Li4MgTiSn2S8 (Cm) was studied in ML-r2SCAN+D3, where its shear modulus equals 21.1 GPa.
Within ML-r2SCAN, YSr₈Ba₃ (P3̄1m) is found to have a shear modulus of 6.6 GPa.
Within ML-r2SCAN, AuNi₂Se₃ (P3̄m1) is found to have a shear modulus of 23.4 GPa.
Within ML-r2SCAN, ordered Zr₀.₂Ti₀.₈Be (P4/mmm) is found to have a shear modulus of 83 GPa.
Ga₅K₃ (I4/mmm) was studied in ML-r2SCAN, where its shear modulus equals 17.0 GPa.
Sc₂GeO₂ (I4/mmm) was studied in ML-r2SCAN, where its shear modulus equals 32.8 GPa.
Within ML-r2SCAN, Cu₁₉Ge₁₆ (P1) is found to have a shear modulus of 41.6 GPa.
Within ML-r2SCAN+rVV10, Fe₂ZnSe₄ (C2/m) is found to have a shear modulus of 21.9 GPa.
TaNd₃O₇ (Pnma) was studied in ML-r2SCAN, where its shear modulus equals 73 GPa.
Within ML-r2SCAN, Ag₃Ni₈Zn₆Al (R3m) is found to have a shear modulus of 48.4 GPa.
YSb₂ (Cmce) was studied in ML-r2SCAN+rVV10, where its shear modulus equals 35.3 GPa.
Within ML-r2SCAN, Mn3In3IrPt2N6 (P3m1) is found to have a shear modulus of 65 GPa.